Values estimated by a neural network for possibly hypothetical materials.

With ML-r2SCAN with HSE06 band edges, we obtain for interstitial O in LaDy3O6 (space group C2/c) (remark: further charges may be stable; 4f levels left out) a transition level above valence band (0/-1) of 1.81 eV.
Calculations on C_O in tetragonal HfSiO4 (space group I41/amd, tetragonal) with ML-PBE0 (remark: further charges may be stable) yield a transition level above valence band (0/-1) of 3.97 eV.
With ML-r2SCAN+rVV10 with HSE06 band edges, we obtain for Ta_U in tetragonal Cs2UZn8Te7S5 (space group I4/mmm, tetragonal) (remark: further charges may be stable) a transition level above valence band (0/-1) of 1.37 eV.
Calculations on Br_S in monoclinic ZnPt2S4 (space group P2/m, monoclinic) with ML-HSE06 (remark: further charges may be stable) yield a transition level above valence band (0/-1) of 1.22 eV.